Estimates, from a fitted model

# ML-estimated lattice contribution to the thermal conductivity [W/mK]; ML-estimated melting point [K]; ML-estimated Debye temperature θ_D [K]; ML-estimated total thermal conductivity [W/(m K)]
Ag2MgGeTe4: 0.65, 947, 170, 0.77
orthorhombic Al2Ca5Bi6 (Pbam): 1.17, 1149, 180, 1.07
GeSeS: 2.84, 909, 194, 3.22
cubic Ca0.98Fe3.9Sb12.08Ru0.1 (Im-3): 1.57, 1120, 293, 1.71
ScGeBi3Te7: 0.55, 948, 165, 0.74
Bi2Mg2Dy: 3.73, 1318, 213, 3.22
Ru2GaNb: 6.4, 2087, 441, 7.6
MoMn3Ca3As6P2: 3.25, 1343, 299, 1.91